Estimates for ideal, clean interfaces

Within ML-r2SCAN+rVV10, a TaIr<sub>3</sub>(100)/VFeSb(100) stack (remark: this method failed a lab check: work of separation) is found to have an ideal work of separation of 4.55 J m⁻².
Within ML-r2SCAN+rVV10, a KF(100)/Cu<sub>2</sub>ZnSnSe<sub>4</sub>(001) stack is found to have an ideal work of separation of 0.48 J m⁻².
a Nb(110)/Ti<sub>2</sub>GaN(10-10) stack was studied in ML-r2SCAN+rVV10, where its ideal work of separation equals 2.28 J m⁻².
Within ML-r2SCAN+rVV10, a cubic TaN(100)/LaGaO<sub>3</sub>(100) stack (remark: this method failed a lab check: work of separation) is found to have an ideal work of separation of 2.03 J m⁻².
Within ML-r2SCAN+rVV10, F-43m CdS(100) on F-43m ZnTe(100) is found to have an ideal work of separation of 1.48 J m⁻².
a PrPt<sub>2</sub>(110)/Ho<sub>2</sub>O<sub>3</sub>(110) stack was studied in ML-r2SCAN+rVV10 (remark: this method failed a lab check: work of separation), where its ideal work of separation equals 1.95 J m⁻².
Within ML-r2SCAN+rVV10, an InS(100)/MgSiAs<sub>2</sub>(101) stack is found to have an ideal work of separation of 0.79 J m⁻².
Within ML-r2SCAN+rVV10, P63/mcm Hf5Ge3(10-11) on P4/mmm NbIr(100) is found to have an ideal work of separation of 4.89 J m⁻².
Within ML-r2SCAN+rVV10, a TaSe<sub>3</sub>(001)/NbAs(001) stack is found to have an ideal work of separation of 3.37 J m⁻².
a K<sub>3</sub>As(0001)/NaNO<sub>3</sub>(0001) stack was studied in ML-r2SCAN+rVV10, where its ideal work of separation equals 0.51 J m⁻².
Within ML-r2SCAN+rVV10, a TiRe(100)/Lu(0001) stack is found to have an ideal work of separation of 4.73 J m⁻².
Within ML-r2SCAN+rVV10, P6322 Ni3N(11-21) on Fm-3m LaH2(111) is found to have an ideal work of separation of 2.77 J m⁻².